Estimated by a model fitted to DFT

* zinc-blende SiGe (F-43m), nearest-neighbor pair of S at a Si site and a B atom occupying a Ge site, an ordered alloy: surrogate HSE06 (remark: shallow levels aren't counted) thermodynamic 0/-1 level above the valence band 0.97 eV
* 4H-SiC (P63mc), Cr interstitial next to P occupying one C site: surrogate HSE06 (remark: shallow levels aren't counted) thermodynamic +3/+2 level above the valence band 0.56 eV